These notes report only estimates from a machine-learned model of what the named methods would give, not calculations or measurements. Some random noise has been added.

Within ML-predicted r2SCAN, the segregation energy (best interface site versus semiconductor bulk, negative values favour pile-up) for an interstitial N atom at the buried interface of Pb (fcc)-covered Si(001) (remark: an idealized interface) comes to -1.6 eV.
Applied to substitutional Te at the buried interface of CoSi2 (fluorite type)-covered Si(111) (remark: an idealized interface), ML-predicted r2SCAN gives the segregation energy (best interface site versus semiconductor bulk, negative values favour pile-up) as -1.23 eV.
The dopant segregation energy (positive if the dopant prefers the semiconductor interior to every interface site) obtained with ML-predicted r2SCAN for an extra Zr atom between lattice sites placed at the Hf-on-Si(110) interface (remark: an idealized interface) is about -2.4 eV.
Result for Al substituting for Ge at the Ge(111) face beneath a layer of Ti2N (relaxed from COD 1100031) (remark: an idealized interface), ML-predicted r2SCAN level, interfacial dopant segregation energy: about -1.1 eV.
For a system consisting of an extra Ni atom between lattice sites at the buried interface of alpha-FeSi2-covered Si(001) (remark: an idealized interface), the ML-predicted r2SCAN interface segregation energy is about -1.25 eV.
Checked the ML-predicted r2SCAN segregation energy per atom (most stable interface position minus a position inside the semiconductor) for substitutional Se at the interface that SiGe(001) forms with CaGe (remark: an idealized interface) and got about -1.3 eV.
ML-predicted r2SCAN interfacial segregation energy (energy at the preferred interface site, taking the semiconductor interior as zero) for a substitutional S atom at the Si(001) face beneath a layer of Pd (remark: an idealized interface): -2.3 eV.
For a system consisting of an interstitial B atom at the Si(001) face beneath a layer of Hf5Ge3 (remark: an idealized interface), the ML-predicted r2SCAN best-site segregation energy is -3.16 eV.
ML-predicted r2SCAN | an extra Al atom between lattice sites at an interface site in the Zr5Ge3 (Mn5Si3 type)/SiGe(001) stack (remark: an idealized interface) | segregation energy | -3.1 eV
In the case of the WB2 (relaxed from COD 1510852)/Si(111) heterointerface hosting the O interstitial (remark: an idealized interface), the solute segregation energy (energy with the dopant at its preferred interface site less that with it in the semiconductor) from ML-predicted r2SCAN is about -1.1 eV.
The predicted dopant segregation energy (positive if the dopant prefers the semiconductor interior to every interface site) for Pt at an interstitial site in the interfacial region of HfN (rock salt)/Si(110) (remark: an idealized interface), using ML-predicted r2SCAN, is -1.8 eV.
